Estimates for ideal, clean interfaces

surrogate r2SCAN+rVV10 predicts that a fcc Al(100)/cubic TiIr3(100) stack has an interface separation energy of 6.4 J/m². surrogate r2SCAN+rVV10 predicts that a hexagonal TiSe(10-10)/cubic Tl2PtCl6(100) stack (remark: this method failed a lab check: work of separation) has an interface separation energy of 0.5 J/m². surrogate r2SCAN+rVV10 predicts that Fm-3m Ir2P(111) on Pm-3n Mo3Ga(110) has an interface separation energy of 4.5 J/m². surrogate r2SCAN+rVV10 gives a hexagonal Zr(0001)/orthorhombic BeSiN2(100) stack (remark: this method failed a lab check: work of separation) an interface separation energy of 3.4 J/m². surrogate r2SCAN+rVV10 predicts that P-3m1 SrMg2As2(10-11) on Cmcm AgCuS(100) has an interface separation energy of 0.7 J/m². surrogate r2SCAN+rVV10 predicts that Fdd2 PtF4(110) on Pnma TaVO5(100) has an interface separation energy of 1.5 J/m². surrogate r2SCAN+rVV10 predicts that a cubic LaRh2(110)/cubic DyH2(110) stack has an interface separation energy of 2.5 J/m². surrogate r2SCAN+rVV10 predicts that R-3c Zr3O(10-11) on Pm-3m ScPd3(100) has an interface separation energy of 3.9 J/m². surrogate r2SCAN+rVV10 gives a tetragonal CuMnAs(001)/tetragonal CuAl2(101) stack an interface separation energy of 3 J/m². surrogate r2SCAN+rVV10 gives a C15 ScNi2(100)/rutile IrO2(110) stack an interface separation energy of 4.5 J/m². surrogate r2SCAN+rVV10 predicts that MoSi2(101) with a Pd(001) overlayer (remark: this method has passed no lab check, and failed one on pairs that react) has a work of interfacial separation per unit area of 4.4 J/m². surrogate r2SCAN+rVV10 predicts that an orthorhombic ZrTe5(010)/tetragonal Hf2Si(101) stack has an interface separation energy of 1.4 J/m². surrogate r2SCAN+rVV10 gives I4/mmm NbPd3(112) on P63/mmc Ti3Al(10-10) an interface separation energy of 4.4 J/m². surrogate r2SCAN+rVV10 predicts that a cubic Sr3SnO(100)/α2-Ti3Al(10-10) stack has an interface separation energy of 1.9 J/m². surrogate r2SCAN+rVV10 predicts that a L12 Ni3Si(110)/cubic BaTe(100) stack (remark: this method failed a lab check: work of separation) has an interface separation energy of 1.7 J/m². surrogate r2SCAN+rVV10 predicts that a C15 YRh2(110)/cubic C(110) stack (remark: this method failed a lab check: work of separation) has an interface separation energy of 4.5 J/m².